Machine-learning estimates, not calculations

ML-estimated r2SCAN+rVV10 gives P4/nmm InBi(001) on P63/mmc Re(10-10) a work of separation of 2.19 J/m².